Surrogate-model predictions

| compound | method | ideal work of separation [J m⁻²] |
|---|---|---|
| K(110) (Im-3m)/NbB2(10-11) (P6/mmm) junction | surrogate r2SCAN+rVV10 | 1.04 |
| MoC(10-10) (P-6m2)/Ti2AlN(0001) (P63/mmc) junction | surrogate r2SCAN+rVV10 | 6.49 |